TaZr$_3$C$_2$N$_2$ in R$\bar{3}$m, (0001) surface plane by ML-vdW-DF-cx → E$_{vac}$ − E$_F$ 4.73 eV
amorphous Ni69Hf31 oxide by ML-r²SCAN+rVV10 (remark: a learned potential made the glass) → formation energy per atom -2.46 eV per atom
sodium mercury selenide (Na$_2$HgSe$_2$) in P2$_1$/c, (011) surface plane by ML-r²SCAN+rVV10 → surface energy 0.35 J/m²
amorphous Al$_{0.6}$La$_{0.33}$Sc$_{0.07}$O$_x$ by ML-HSE06 (remark: a learned potential made the glass) → estimated E$_{gap}$ (incl. tail states) 5.25 eV